{"formula": "Ca4As2O", "sg": "I4/mmm", "xc": "ML-r2SCAN+rVV10", "remark": "without LO-TO splitting", "highest optical phonon frequency at Γ [cm⁻¹]": 423}
{"formula": "Ba₂Ca₁₂Zn₇(10-11) surface", "sg": "No. 174", "xc": "ML-RPBE", "DFT (RPBE) adsorption energy for C* [eV]": 2.42}
{"formula": "BeIr on amorphous HfO2 with 2 O/nm² between them", "xc": "ML-r2SCAN", "remark": "a learned potential made the glass", "unrelaxed W_sep [J m⁻²]": 3.30}
{"formula": "Co₅SiAl₂(001) surface", "sg": "No. 140", "xc": "ML-r2SCAN", "WF [eV]": 4.51}
{"formula": "(BrOF₂)(PF₆)", "sg": "No. 33", "xc": "ML-r2SCAN", "optical dielectric constant calculated with r2SCAN": 2.16}
{"formula": "Si2S5", "sg": "P-1", "xc": "ML-r2SCAN", "high-frequency relative permittivity": 4.33}
{"formula": "Co₆NbIr₅(021) surface", "sg": "No. 65", "xc": "ML-r2SCAN", "surface energy per unit area [J m⁻²]": 2.59}
{"formula": "P-1 HfZrO4(001) [baddeleyite (001)] on Cmcm Ta3N5(001)", "xc": "ML-r2SCAN+rVV10 with HSE06 band edges", "ΔE_v (HfZrO₄ relative to Ta₃N₅) [eV]": -1.98}
{"formula": "NbV₃O₁₀", "sg": "No. 115", "xc": "ML-HSE06", "predicted energy gap [eV]": 2.46}
{"formula": "MgBe₈P₆", "sg": "No. 13", "xc": "ML-HSE06", "high-frequency relative permittivity": 9.0}
{"formula": "VRh/GaN(0001) interface", "xc": "ML-r2SCAN", "interfacial energy [J m⁻²]": 0.41}
{"formula": "KF(100) (Fm-3m) deposited on Co₂Si(001) (Pnma)", "xc": "ML-r2SCAN+rVV10", "remark": "this method failed a lab check", "W_sep [J m⁻²]": 0.52}
{"formula": "Cr impurity in Ag at T = 900 K", "xc": "ML-r2SCAN", "grain boundary segregation free energy [eV]": -0.03}
{"formula": "Ti3Ga on InGaAs2(001)", "xc": "ML-r2SCAN with HSE06 band edges", "remark": "this method failed a lab check", "electron barrier height [eV]": -0.13}
{"formula": "Rh₃PtH", "sg": "No. 221", "case": "neutral Rh vacancy (VRh), Rh-rich", "xc": "ML-r2SCAN", "E_f [eV]": 0.84}
{"formula": "Sr₂BaTeO₆(011) surface", "sg": "No. 14", "xc": "ML-r2SCAN", "ionization potential (IP) [eV]": 3.89}